trigonal Sc₃GaO₄ in P3̄m1 / ML-r2SCAN / phonon-limited resistivity at 300 K 51 μΩ cm
orthorhombic Zn₂LiB(130) slab in Cmcm / ML-r2SCAN / work function 3.64 eV
monoclinic Ac₂Ge₂O₇ in P2₁/c / ML-r2SCAN / shear modulus 33.4 GPa
tetragonal ThSc₆Co₂Si₂C₄ in I4/mmm / ML-PBEsol / shear modulus 76 GPa
Au in Fm-3m, dilute Cu solute / ML-r2SCAN / heat of solution from its element 0.02 eV
monoclinic Ni₃Co₂Se₈ in C2/m / ML-HSE06 / predicted band gap 0.00 eV
orthorhombic ZnCoPdSn in Imm2 / ML-r2SCAN / plasma frequency 4.75 eV
amorphous P52Al48 oxynitride with 17% N / an ML model of a learned potential / density 2.77 g/cm³
CuAu(101) bonded to B-type pentoxide-type Nb₂O₅(111) / ML-r2SCAN+rVV10 with HSE06 band edges / electron barrier 0.66 eV
film of orthorhombic BaTiO₃(010) on monoclinic Pb₂O₃(100) / ML-r2SCAN+rVV10 (remark: this method failed a lab check) / work of separation 0.82 J/m²
cubic Mn₃Pt₂₀B₆ in Fm3̄m / ML-r2SCAN, quasi-harmonic to first order / mean linear thermal expansion at 300 K by r2SCAN 9.7 10⁻⁶/K
Rh(111) on WSi2(101) (molybdenum disilicide structure) / ML-r2SCAN+rVV10 (remark: this method failed a lab check) / work of separation 4.77 J/m²
hexagonal NiAs(101̄1) on a HfO₂(001) (Pbca) substrate / ML-r2SCAN+rVV10 with HSE06 band edges (remark: this method failed a lab check) / electron barrier 1.77 eV
amorphous 41.8Ga₂O₃–39.7GeO₂–18.4ZnO (mol%) / ML-r2SCAN (remark: a learned potential made the glass) / static dielectric constant 10.6
monoclinic K₂TeS₄ in C2/m / ML-HSE06, on the structure from r2SCANh / electronic permittivity in HSE06 5.36
orthorhombic Y₄SbAs₃ in Cmmm / ML-PBEsol + spin-orbit coupling / phonon-limited resistivity at 300 K 28.6 μΩ cm